# Surrogate-model predictions for materials that may not exist (not calculations)

Calculations on AuPb2 on 4H-SiC(0001) with ML-DFT (r2SCAN) yield an interface energy of 1.78 J m⁻².

Calculations on a dilute substitutional nitrogen dopant in C (P6_3/mmc, no. 194) with ML-r²SCAN+rVV10 yield an E_sol relative to the pure solute element of 1.02 eV.

Calculations on MnFeHfN3 (P21/m) with ML-DFT (r2SCAN) yield a B0 of 169 GPa.

Calculations on Y3TaO7 (P-1) with ML-DFT (r2SCAN) yield a B0 of 164 GPa.

With an ML model of a dielectric-dependent hybrid + spin-orbit coupling, we obtain for the PbZr0.75Sn0.25O3–LaLuO3 heterointerface grown on LaGa0.25Sc0.75O3(001) (remark: this method failed a lab check) a VBO (PbZr0.75Sn0.25O3 relative to LaLuO3) of 0.14 eV.

With ML-DFT (r2SCAN), we obtain for a film of crystalline Ir3Y on amorphous HfO2 (remark: a learned potential made the glass; this method failed a lab check) an effective gate work function φm,eff of 4.20 eV.

With ML-RPBE, we obtain for the (0001) surface of Fe6P (R-3m) an energy of carbon adsorption with the revised Perdew–Burke–Ernzerhof (RPBE) functional of 1.66 eV.

With ML-hybrid DFT (HSE06), we obtain for vanadium on the magnesium site in Ca4MgN6Si2 (Fddd, no. 70) (remark: further charges may be stable) a (1+/0) level relative to the valence band maximum of 1.70 eV.

Calculations on NiAs on ZnO(0001) with ML-DFT (r2SCAN) yield an interface energy of 1.25 J m⁻².

Calculations on BaO12Pa4Ra (P-3, no. 147) with ML-DFT (r2SCAN) yield a high-frequency dielectric constant of 4.61.

With ML-r²SCAN and r²SCAN+rVV10, we obtain for OSeW (P-6m2, no. 187) a high-frequency dielectric constant of 10.3.

Calculations on AuSr2 (Pnnm, no. 58) with ML-DFT (r2SCAN) yield a predicted band gap of 0.00 eV.

Calculations on ErNb3O6 (P6322) with ML-r²SCAN, quasi-harmonic to first order yield an αV/3 at room temperature (r2SCAN) of 5.7 ×10⁻⁶ K⁻¹.

With ML-hybrid DFT (HSE06), we obtain for Bi2CrLaTe5 (Cmc2_1, no. 36) a predicted band gap of 0.13 eV.

With ML-r²SCAN+rVV10, we obtain for LaMg2(100) (Fd-3m) grown on TiB2(0001) (P6/mmm), fit 3 (remark: this method failed a lab check) a separation work of 4.22 J m⁻².

Calculations on Ba2MoNO12Sn4Y (P-1, no. 2) with ML-DFT (r2SCAN) yield a B0 of 115 GPa.